| Crystal | Method | Remark | Result |
|---|---|---|---|
| a-Hf0.7Ti0.3O2/Ga2AsSb | ML-r²SCAN with hybrid band edges | a learned potential made the glass; this method failed a lab check | conduction band offset (Hf0.7Ti0.3O2 relative to Ga2AsSb) 1.84 eV |
| amorphous Dy0.8Ca0.2O1.4 on GaN | ML-r²SCAN with hybrid band edges | a learned potential made the glass; this method failed a lab check; 4f levels left out | conduction band offset (Dy0.8Ca0.2O1.4 relative to GaN) 1.27 eV |
| amorphous Al0.9Y0.1O1.5 on monolayer WS2 | ML-r²SCAN with hybrid band edges | a learned potential made the glass; this method failed a lab check | conduction band offset (Al0.9Y0.1O1.5 relative to WS2) 1.96 eV |
| amorphous La0.8Al0.2O1.29N0.14 on Si | ML-r²SCAN with hybrid band edges | a learned potential made the glass; this method failed a lab check | conduction band offset (La0.8Al0.2O1.29N0.14 relative to Si) 1.59 eV |
| a-Dy0.6Zr0.4O1.7/GaSb | ML-r²SCAN with hybrid band edges | a learned potential made the glass; this method failed a lab check; 4f levels left out | conduction band offset (Dy0.6Zr0.4O1.7 relative to GaSb) 2.11 eV |
| a-Hf0.9Zr0.1O1.71N0.19/SiGe | ML-r²SCAN with hybrid band edges | a learned potential made the glass; this method failed a lab check | conduction band offset (Hf0.9Zr0.1O1.71N0.19 relative to SiGe) 1.74 eV |
| amorphous Mg0.8Si0.2O1.2 on monolayer MoS2 | ML-r²SCAN with hybrid band edges | a learned potential made the glass; this method failed a lab check | conduction band offset (Mg0.8Si0.2O1.2 relative to MoS2) 3.15 eV |
| amorphous Al0.6Mg0.4O0.95P0.24 on Si | ML-r²SCAN with hybrid band edges | a learned potential made the glass; this method failed a lab check | conduction band offset (Al0.6Mg0.4O0.95P0.24 relative to Si) 1.47 eV |
| a-SiSe2/WSe2 monolayer | ML-r²SCAN with hybrid band edges, after melting in r²SCAN | this method failed a lab check | conduction band offset (SiSe2 relative to WSe2) 0.93 eV |
| a-Lu0.8Sc0.2O1.5/4H-SiC | ML-r²SCAN with hybrid band edges | a learned potential made the glass; this method failed a lab check | conduction band offset (Lu0.8Sc0.2O1.5 relative to 4H-SiC) 0.11 eV |
| a-Ti0.6Zr0.4O2/GaN | ML-r²SCAN with hybrid band edges | a learned potential made the glass; this method failed a lab check | conduction band offset (Ti0.6Zr0.4O2 relative to GaN) 0.77 eV |
| a-PrGaO3/4H-SiC | ML-r²SCAN with hybrid band edges | a learned potential made the glass; this method failed a lab check; 4f levels left out | conduction band offset (PrGaO3 relative to 4H-SiC) -0.16 eV |